* Ru (P63/mmc), dilute N solute: ML-r2SCAN enthalpy of dissolution of the solute from its elemental form 2.10 eV
* Ir (Fm-3m), dilute Al impurity: ML-r2SCAN enthalpy of dissolution of the solute from its elemental form -1.69 eV
* face-centered cubic Zn, dilute Ni impurity: ML-r2SCAN enthalpy of dissolution of the solute from its elemental form -0.30 eV
* A15 W, dilute Se impurity: ML-r2SCAN enthalpy of dissolution of the solute from its elemental form 2.69 eV
* Sb (R-3m), dilute As impurity: ML-r2SCAN+rVV10 enthalpy of dissolution of the solute from its elemental form 0.11 eV
* Mo (Im-3m), dilute Ni impurity: ML-r2SCAN enthalpy of dissolution of the solute from its elemental form 0.87 eV
* Ti (P6_3/mmc), dilute W impurity: ML-r2SCAN enthalpy of dissolution of the solute from its elemental form 0.75 eV
* Bi-II, dilute B impurity: ML-r2SCAN+rVV10 enthalpy of dissolution of the solute from its elemental form 2.64 eV